Machine-learning estimates, not calculations

According to surrogate r²SCAN+rVV10, Fm-3m Cu(111) on Cmce Ga(100) has a work of separation W_sep of 2.6 J/m².
At the surrogate r²SCAN+rVV10 level, Pnma CuSbS2(001) on I-42m Zr3GeO8(101) shows a work of separation W_sep of 1 J/m².
At the surrogate r²SCAN+rVV10 level, a film of Fd3̄m MgCu₂(111) on P3̄m1 Ti₂O(0001) shows a work of separation W_sep of 4.1 J/m².
At the surrogate r²SCAN+rVV10 level, Pbcn Mo2C(101) on Imm2 SrSi6N8(110) (remark: this method failed a lab check: work of separation) shows a work of separation W_sep of 3.4 J/m².
According to surrogate r²SCAN+rVV10, a film of Pm3̄m YMg(111) on Pa3̄ PdSb₂(100) has a work of separation W_sep of 2.8 J/m².
At the surrogate r²SCAN+rVV10 level, a film of Pnma Cr₃C(011) on I4̄2d AgGaS₂(110) (remark: this method failed a lab check: work of separation) shows a work of separation W_sep of 2.9 J/m².
At the surrogate r²SCAN+rVV10 level, P63/mmc Cr2AlC(10-10) on I4/mmm Pt2Si(112) shows a work of separation W_sep of 2.2 J/m².
According to surrogate r²SCAN+rVV10, Pm-3m LaMg(111) on R-3m KPrTe2(0001) (remark: this method failed a lab check: work of separation) has a work of separation W_sep of 0.5 J/m².
At the surrogate r²SCAN+rVV10 level, a film of Fm3̄m Au(110) on P6₃/mmc Ta₄AlC₃(0001) shows a work of separation W_sep of 3.7 J/m².
According to surrogate r²SCAN+rVV10, CeO₂(110) with a Mo(110) overlayer (remark: this method failed a lab check: a work of adhesion's change between two substrates) has a work of separation W_sep of 2.3 J/m².
At the surrogate r²SCAN+rVV10 level, a film of I4/mmm Pt₂Si(101) on Fm3̄m Ca(110) shows a work of separation W_sep of 2.9 J/m².
At the surrogate r²SCAN+rVV10 level, a film of I4/mmm In(110) on Fm3̄m NaCl(100) (remark: this method failed a lab check: work of separation) shows a work of separation W_sep of 0.2 J/m².
According to surrogate r²SCAN+rVV10, a film of Im3̄m Ta(110) on Fm3̄m Co(110) has a work of separation W_sep of 4.6 J/m².
According to surrogate r²SCAN+rVV10, a film of P4₂/mnm IrO₂(100) on Cc Cu₂GeSe₃(010) (remark: this method failed a lab check: work of separation) has a work of separation W_sep of 1.5 J/m².
According to surrogate r²SCAN+rVV10, P63/mcm Ti5Si3(10-11) on Cmmm Nb5B6(010) has a work of separation W_sep of 4.7 J/m².
According to surrogate r²SCAN+rVV10, a film of R3̄m SmSI(0001) on Pnma YF₃(101) has a work of separation W_sep of 0.2 J/m².
According to surrogate r²SCAN+rVV10, LaPO₄(001) with a Li(110) overlayer (remark: this method failed a lab check: a work of adhesion's change between two substrates) has a work of separation W_sep of 1.1 J/m².
According to surrogate r²SCAN+rVV10, a film of Pnnm RuP₂(010) on Immm CsS(011) has a work of separation W_sep of 0.4 J/m².
At the surrogate r²SCAN+rVV10 level, Pm-3m LaZn(100) on Fm-3m ZrN(100) shows a work of separation W_sep of 2.1 J/m².
At the surrogate r²SCAN+rVV10 level, a film of Pnma Ni₃B(011) on P4₂/mnm MoO₂(100) shows a work of separation W_sep of 1.7 J/m².
At the surrogate r²SCAN+rVV10 level, a film of P6₃/mmc Lu(101̄0) on Fm3̄m BaSe(100) (remark: this method failed a lab check: work of separation) shows a work of separation W_sep of 0.9 J/m².
At the surrogate r²SCAN+rVV10 level, a film of P4/mmm MnPt(001) on R3̄m NaRhO₂(101̄4) (remark: this method failed a lab check: work of separation) shows a work of separation W_sep of 2.8 J/m².
According to surrogate r²SCAN+rVV10, a film of Fm3̄m Au(111) on P3̄m1 MgBe₂N₂(101̄1) (remark: this method failed a lab check: work of separation) has a work of separation W_sep of 0.9 J/m².
At the surrogate r²SCAN+rVV10 level, a film of P3̄m1 BaMg₂P₂(0001) on P4̄2₁m BaSe₃(100) shows a work of separation W_sep of 1.1 J/m².
According to surrogate r²SCAN+rVV10, R-3m Bi3Se4(0001) on I4/mmm Y2BiO2(103) has a work of separation W_sep of 0.8 J/m².
At the surrogate r²SCAN+rVV10 level, a film of Pm3̄m Pd₃Sn(100) on Fm3̄m Ir(100) shows a work of separation W_sep of 4.3 J/m².
At the surrogate r²SCAN+rVV10 level, a film of P2/c InTaO₄(010) on Fd3̄m C(110) shows a work of separation W_sep of 2.3 J/m².
At the surrogate r²SCAN+rVV10 level, Fm-3m ScAs(100) on Fm-3m ThSe(100) shows a work of separation W_sep of 0.8 J/m².
At the surrogate r²SCAN+rVV10 level, I-43d Y2C3(100) on Fm-3m YSe(100) shows a work of separation W_sep of 1.3 J/m².
At the surrogate r²SCAN+rVV10 level, a film of P4/nmm CaHBr(001) on Pnma Sb₂S₃(101) shows a work of separation W_sep of 0.2 J/m².
At the surrogate r²SCAN+rVV10 level, a film of Pmmn RuB₂(110) on P2₁/c SrNb₂O₆(010) (remark: this method failed a lab check: work of separation) shows a work of separation W_sep of 1.7 J/m².
According to surrogate r²SCAN+rVV10, a film of P4̄2₁c Pd₄S(100) on Fm3̄m Yb(100) has a work of separation W_sep of 3.3 J/m².